Read every value below as a machine-learned estimate of what the stated method would give, not as a calculation or measurement. Some random noise has been added.

In the case of As on Ga's site next to interstitial F in β-Ga2O3 (C2/m), the pairing energy (positive if bound) for neutral pair from neutral constituents from surrogate HSE is about 3.9 eV.
Evaluating the binding energy (positive if they attract) (between neutral defects) for a complex of a C vacancy and an Au-for-Si substitution in 4H-CSi with surrogate HSE gives about 5.5 eV.
In the case of Co on Ga's site next to Fe on Zn's site in InGaZnO4 (P2/m, an ordered alloy), the complex binding energy (positive = bound) for neutral pair from neutral constituents from surrogate HSE is 1.18 eV.
If surrogate HSE is used for the Na_{i}–Cl_{i} center in 2H-WS2, the resulting binding energy (neutral defects, positive means attraction) is 1.30 eV.
The surrogate HSE value of the binding energy (positive if they attract) (between neutral defects) for a vacancy of As next to Si on As's site in zinc-blende AlAs (F-43m) is about 1.6 eV.
What does surrogate HSE give for the binding energy (positive if they attract) (between neutral defects) of a defect pair of a vacant W site and the Al interstitial in 2H-tungsten disulfide (P6<sub>3</sub>/mmc, hexagonal)? about 4.3 eV.
The entry for the Al–Te complex (Al(Zn)–Te(O)) in ZnO (zinc monoxide) records the surrogate HSE binding energy (neutral defects, positive if bound) as about -0.87 eV.
Property: binding energy (positive if they attract) (between neutral defects); system: a pair made of an interstitial N atom and an interstitial Sc atom (N_i–Sc_i) in zincblende ZnTe; surrogate HSE value: about 3.51 eV.
Note that the surrogate HSE binding energy (positive if they attract) (between neutral defects) for a pair made of a silicon atom occupying an oxygen lattice site and interstitial chromium in B4 ZnO is 3.46 eV.
The surrogate HSE pair binding energy (neutral pair from neutral constituents, energy cost of separating the pair) for a P substitutional on O adjacent to a Se substitutional on O in monoclinic zirconia is 0.7 eV.
The binding energy (positive if they attract) (between neutral defects) that surrogate HSE assigns to a complex of silicon-site copper and an oxygen monovacancy in HfSiO₄ (I4₁/amd) is 6.2 eV.
With the surrogate HSE functional, the binding energy (positive if they attract) (between neutral defects) for a complex of H incorporated on the O sublattice and an interstitial vanadium atom in θ-alumina works out to 2.47 eV.
Applied to Hf substituting for Zr adjacent to Pt substituting for Si (Hf_Zr–Pt_Si) in O4SiZr (I41/amd), surrogate HSE gives the binding energy (positive if they attract) (between neutral defects) as 0.5 eV.
This section concerns a vacant Te site paired with a N atom occupying a Te lattice site (VTe–NTe) in CdTe, whose E_bind (positive means attraction) for neutral pair from neutral constituents in surrogate HSE is 1.2 eV.
Next is the vacancy–Sc complex (V(Zn)–Scᵢ) in cubic ZnTe, where surrogate HSE puts the E_bind (neutral defects, positive if bound) at 4.0 eV.
The surrogate HSE prediction for the binding energy (positive if they attract) (between neutral defects) of Fe on B's site next to Se on As's site in cubic BAs (F-43m) is about 1.2 eV.
The binding energy (neutral pair from neutral constituents, positive = bound) for vanadium at the Ga position complexed with Ge at the Ga position in gallium(III) arsenide, according to surrogate HSE, is about 0.2 eV.
